Approximate values from a learned model for real and hypothetical materials

When MoFeGa$_{6}$Zn$_{2}$ (Pm$\bar{3}$m) is calculated with ML-DFT-r2SCAN, the imaginary permittivity ε″ at 633 nm is 23.